# Values estimated by a neural network for possibly hypothetical materials (not first-principles results)

YCuMo2O8 (P1) / ML-DFT-r2SCAN / CBM effective mass: 2.30 mₑ
Bi5PtIr10Te7 (Cm), (11-1) slab / ML-RPBE / RPBE ΔE_ads(*O): 1.20 eV